# Properties predicted by machine learning for materials that may not exist (not first-principles results)

1. β-In0.5Ga1.5O3/β-Al0.5In0.25Ga1.25O3 heterojunction, (010) orientation, at the in-plane lattice constant of β-In0.25Ga1.75O3: an ML model of a dielectric-dependent hybrid+SOC (remark: this method failed a lab check) band offset CBM(second layer) − CBM(first layer) 0.65 eV
2. La0.5Bi0.5ScO3/K0.5Ag0.5Nb0.75Sb0.25O3 heterojunction, (001) orientation, at the in-plane lattice constant of KTaO3: an ML model of a dielectric-dependent hybrid+SOC (remark: this method failed a lab check) band offset CBM(second layer) − CBM(first layer) -1.65 eV